Estimates for ideal, clean interfaces

Cmcm CaSO4(100)/I4/mmm La2O2Te(101) interface by ML-predicted r²SCAN+rVV10 -> W_sep 0.54 J/m²
Fddd TiSi2(111)/I4_1/amd YSi2(101) interface by ML-predicted r²SCAN+rVV10 -> W_sep 2.1 J/m²
Im-3m Ta(100)/R-3m CuGaO2(01-12) interface by ML-predicted r²SCAN+rVV10 (remark: this method failed a lab check: work of separation) -> W_sep 2.43 J/m²
I4/mcm Zr2Ni(110)/Pnma SnS(100) interface by ML-predicted r²SCAN+rVV10 (remark: this method failed a lab check: work of separation) -> W_sep 2.41 J/m²
Fm-3m LaMg3(100)/P6_3/mmc Be(0001) interface by ML-predicted r²SCAN+rVV10 -> W_sep 2.11 J/m²
Os(0001)–NbSi2(0001) (C40 structure) interface by ML-predicted r²SCAN+rVV10 (remark: this method has passed no lab check, and failed one on pairs that react) -> W_sep 4.68 J/m²
Pm-3m YPt3(111) on C2/m TaTe2(20-1) by ML-predicted r²SCAN+rVV10 -> W_sep 1.25 J/m²
Ru(0001)–CoSi2(110) (fluorite structure) interface by ML-predicted r²SCAN+rVV10 (remark: this method has passed no lab check, and failed one on pairs that react) -> W_sep 4.59 J/m²
Fm-3m MgO(100)/P2/c InTaO4(110) interface by ML-predicted r²SCAN+rVV10 -> W_sep 1.08 J/m²
Cmc2_1 SrBi2Ta2O9(100)/I-42d ZnGeAs2(100) interface by ML-predicted r²SCAN+rVV10 -> W_sep 0.8 J/m²
Pm-3m NbIr3(100) on Fm-3m Cu(111) by ML-predicted r²SCAN+rVV10 -> W_sep 4.23 J/m²
Cmce CoGe2(110)/Pnma SrZrO3(010) interface by ML-predicted r²SCAN+rVV10 (remark: this method failed a lab check: work of separation) -> W_sep 1.47 J/m²
Cmcm ZrSi(010)/P2_12_12 Pd7Se4(100) interface by ML-predicted r²SCAN+rVV10 -> W_sep 2.61 J/m²
P4/mmm MnPt(110) on I4/mmm HfH2(101) by ML-predicted r²SCAN+rVV10 -> W_sep 3.05 J/m²
Im-3m W(110)/I-4 Ni3P(101) interface by ML-predicted r²SCAN+rVV10 -> W_sep 4.72 J/m²
P-6m2 ZrTe(10-11)/Pm-3m SrMg(111) interface by ML-predicted r²SCAN+rVV10 -> W_sep 1.65 J/m²
I4/mmm In(110)/Pnnm CaBr2(010) interface by ML-predicted r²SCAN+rVV10 (remark: this method failed a lab check: work of separation) -> W_sep 0.21 J/m²
P4/mmm CuAu(001)/Pnma TiB(001) interface by ML-predicted r²SCAN+rVV10 -> W_sep 4.11 J/m²
I4/mcm W2B(211)/I4_1/amd Mg2NF(001) interface by ML-predicted r²SCAN+rVV10 (remark: this method failed a lab check: work of separation) -> W_sep 1.95 J/m²
R32 Ni3S2(01-12)/P4_2/mnm Bi2MgO6(110) interface by ML-predicted r²SCAN+rVV10 (remark: this method failed a lab check: work of separation) -> W_sep 3.05 J/m²
I4/mmm Y2BiO2(001)/F-43m ZnS(110) interface by ML-predicted r²SCAN+rVV10 (remark: this method failed a lab check: work of separation) -> W_sep 1.56 J/m²
P63/mmc Zr3Al3C5(0001) on Fm-3m Li3Sb(111) by ML-predicted r²SCAN+rVV10 (remark: this method failed a lab check: work of separation) -> W_sep 1.24 J/m²
Mo(110) on Si2N2O(110) (sinoite structure) by ML-predicted r²SCAN+rVV10 (remark: this method failed its lab check) -> W_sep 2.53 J/m²
Pnnm NiSb2(101) on P41212 Ti5Si4(100) by ML-predicted r²SCAN+rVV10 -> W_sep 2.45 J/m²